# Properties predicted by machine learning (not simulated directly)

compound  symmetry  case  functional  result
hexagonal Ti2V2AuC3  P63/mmc, no. 194  -  ML-r²SCAN  μ_0M_s 0.02 T
Cu8PdGe2  C2/m  -  ML-r²SCAN  worst-axis resistivity scaling figure of merit ρ0 × λ 14 ×10⁻¹⁶ Ω m²
orthorhombic Ca5Rh2Bi2  Cmce, no. 64  -  ML-r²SCAN  energy width ΔE of the hyperbolic window 0.00 eV
Aurivillius-phase PbBi2Nb2O9  Cmc21, no. 36  -  ML-r²SCAN  magnetization M 0.00 Bohr magnetons per atom
hexagonal Ho3CuGeS7  P63, no. 173  -  ML-r²SCAN+rVV10 and r²SCAN  polaron mass for holes 1.3 m_e
rhombohedral NaBiSeS  R3m, no. 160  -  ML-r²SCAN + SOC  CB spin-splitting coefficient α 0.183 eV Å
Hf2MoGa  P4/mmm  -  ML-r²SCAN  imaginary part of the interband dielectric function at 1 eV 21
hexagonal Ti3NiAg2Te4Se4  P63/mmc, no. 194  -  ML-r²SCAN  modulus of elasticity in tension 43 GPa
hexagonal Ta3NTe3  P63/m, no. 176  -  ML-r²SCAN  imaginary part of the interband dielectric function at 1 eV 18
tetragonal Pd3InAl2  P4/mmm, no. 123  -  ML-r²SCAN  elastic constant C12 133 GPa
Sb2Te2O  R-3m  at 300 K  ML-r²SCAN+rVV10  frequency at 50% cumulative lattice thermal conductivity 37 cm⁻¹
LiGeIrS4  Imma  -  ML-r²SCAN  electron-polaron mass m_pol 0.5 m_e
tetragonal Zr8Pd3Au  P4/mmm, no. 123  -  ML-r²SCAN  shear sound velocity 2.4 km/s
orthorhombic Ba2LaBr8  Immm, no. 71  -  ML-r²SCAN  Debye temperature θD 158 K
Sr2MnPt4Zr3  P-4m2  -  ML-r²SCAN  volume dependence of the magnetic moment, ∂ln m/∂ln V 0.4
CsInTe2  C2/c  -  ML-r²SCAN  F_vib including zero-point energy at 600 K -279 meV per atom